Values estimated by a neural network for materials that may not exist (not first-principles results)

[ML-r2SCAN] Ir (space group Fm-3m), dilute Ni solute: heat of solution ΔH_sol from the pure element = 0.2 eV
[ML-r2SCAN] body-centered cubic Ta, dilute solid solution of aluminum: heat of solution ΔH_sol from the pure element = -0.4 eV